Within ML-r²SCAN, ThTaIn2Ag2 [I41/amd] is found to have an energy of formation of -0.1 eV/atom.
SrPd6SiAs3 [P-6m2] was studied in ML-r²SCAN, where its energy of formation equals -0.6 eV/atom.
Within ML-GGA-PBEsol, Ca3Al2O6 [P21/c] is found to have an energy of formation of -3.0 eV/atom.
NbAs [Fm-3m] was studied in ML-r²SCAN, where its energy of formation equals -0.4 eV/atom.
Within ML-r2SCAN+rVV10, Ta3Cd6Te4Pb6Cl7F15 [I4mm] is found to have an energy of formation of -2.0 eV/atom.
Within ML-r²SCAN, SrPd2B2 [P4/mmm] is found to have an energy of formation of -0.3 eV/atom.
RbHg3F7 [C2/m] was studied in ML-r²SCAN, where its energy of formation equals -1.8 eV/atom.
KTlBa5Nb8O26 [P2] was studied in ML-r²SCAN, where its energy of formation equals -3.0 eV/atom.
Within ML-r²SCAN, Li4ZnGa2 [R3m] is found to have an energy of formation of -0.3 eV/atom.
TmAl4In2RuRh5 [P-6m2] was studied in ML-r²SCAN, where its energy of formation equals -0.8 eV/atom.
Within ML-r²SCAN, PtRh4 [R-3m] is found to have an energy of formation of 0.0 eV/atom.
Within ML-r²SCAN, Sc6CaAl3 [P21/m] is found to have an energy of formation of -0.3 eV/atom.